Surrogate-model predictions

1. Nb (110) on IrGe (001): surrogate r²SCAN+rVV10 work of separation per unit area 4.06 J/m2
2. Pm (0001) on Rb2PtS2 (011): surrogate r²SCAN+rVV10 (remark: this method failed a lab check: work of separation) work of separation per unit area 1.15 J/m2
3. Pm-3m FeNi3(111) on F-43m CdSe(100): surrogate r²SCAN+rVV10 (remark: this method failed a lab check: work of separation) work of separation per unit area 1.94 J/m2
4. Al (111) on Mo3Al2C (110): surrogate r²SCAN+rVV10 work of separation per unit area 3.24 J/m2
5. NbRu (101) on BaHCl (001): surrogate r²SCAN+rVV10 (remark: this method failed a lab check: work of separation) work of separation per unit area 0.76 J/m2
6. Cr3Si (111) on Ti2InN (0001): surrogate r²SCAN+rVV10 work of separation per unit area 5.32 J/m2
7. TaP (101) on WTe2 (001): surrogate r²SCAN+rVV10 work of separation per unit area 0.66 J/m2
8. α-MoB-structured MoB (110) with an Al (111) overlayer: surrogate r²SCAN+rVV10 (remark: this method has passed no lab check, and failed one on pairs that react) interface separation energy 2.97 J/m2
9. LaRu2 (100) on TiSe (10-10): surrogate r²SCAN+rVV10 work of separation per unit area 2.23 J/m2
10. Ir (110) on LaMg (110): surrogate r²SCAN+rVV10 work of separation per unit area 4.6 J/m2
11. BaMoO3 (100) on GaAs (100): surrogate r²SCAN+rVV10 (remark: this method failed a lab check: work of separation) work of separation per unit area 1.63 J/m2
12. ZrS3 (001) on CdP2 (100): surrogate r²SCAN+rVV10 work of separation per unit area 0.39 J/m2
13. LaMg2 (111) on ZrN (100): surrogate r²SCAN+rVV10 work of separation per unit area 1.7 J/m2
14. KPrO2 (10-14) on Cu2GeSe3 (010): surrogate r²SCAN+rVV10 work of separation per unit area 0.85 J/m2
15. P42/mnm MoO2(101) on Pm-3m ScRh3(111): surrogate r²SCAN+rVV10 work of separation per unit area 3.08 J/m2
16. Pm-3n Nb3Pt(100) on R3m InSe(0001): surrogate r²SCAN+rVV10 (remark: this method failed a lab check: work of separation) work of separation per unit area 1.86 J/m2
17. Au (110) on Ta5Si3 (110): surrogate r²SCAN+rVV10 work of separation per unit area 3.84 J/m2
18. P63/mcm Hf5Ge3(10-10) on P-421c Pd4S(100): surrogate r²SCAN+rVV10 work of separation per unit area 4.74 J/m2
19. Ia-3 In2O3(110) on P2/c ScNbO4(110): surrogate r²SCAN+rVV10 work of separation per unit area 2.4 J/m2
20. YbIn (100) on Cu (110): surrogate r²SCAN+rVV10 work of separation per unit area 3.16 J/m2
21. Fm-3m Co2MnGa(110) on Pbam PbZrO3(001): surrogate r²SCAN+rVV10 (remark: this method failed a lab check: work of separation) work of separation per unit area 1.74 J/m2
22. Pmmn Ag3Sn(001) on P4/mbm Ta3B2(110): surrogate r²SCAN+rVV10 work of separation per unit area 3 J/m2
23. Er (10-10) on ilmenite-type CaSnO3 (01-12): surrogate r²SCAN+rVV10 (remark: this method failed a lab check: work of separation) work of separation per unit area 3.13 J/m2
24. Ba2BiSbO6 (0001) on CsICl2 (11-20): surrogate r²SCAN+rVV10 work of separation per unit area 0.34 J/m2